# Properties predicted by machine learning for known or invented materials

Calculations on F8 Na2 Np1 Sr1 (space group C2) with ML-r2SCAN+U yield an estimated band gap of 2.49 eV.
With ML-r2SCAN, we obtain for Al10 Au3 Ba3 Fe2 Pt2 Si3 (space group R3m) a bulk modulus K of 83 GPa.
With ML-r2SCAN+rVV10, we obtain for Al1 Cd1 Sb1 Se1 (space group Pmn2$_1$) a formation energy of -0.51 eV atom⁻¹.
Calculations on AlCrWO6 (space group P42nm) with ML-r2SCAN+U and HSE06 yield an ε$_∞$ of 4.98.
With ML-r2SCAN+rVV10 with HSE06 band edges, we obtain for orthorhombic BaH$_2$(100) with a fcc Au(100) overlayer (remark: this method failed a lab check) an n-type Schottky barrier of 1.73 eV.
With ML-r2SCAN, we obtain for non-crystalline Ni$_{71}$Nb$_{24}$W$_5$ (remark: a learned potential made the glass) a formation energy per atom of -0.06 eV atom⁻¹.
With ML-r2SCAN, we obtain for the Au$_3$Zn/amorphous HfO$_2$ interface (remark: a learned potential made the glass; this method failed a lab check) an effective work function of the metal on the dielectric of 4.34 eV.
With ML-r2SCAN+rVV10, we obtain for C$_{19}$H$_{13}$At$_2$NO$_2$S (space group P$\bar{1}$) a formation energy of 0.00 eV atom⁻¹.